Machine-learning estimates:

ML-r²SCAN+rVV10 with HSE06 band edges run on orthorhombic CaSO4(010) with a tetragonal CuAl2(211) overlayer (remark: this method failed a lab check) finished: n-type SBH = 3.08 eV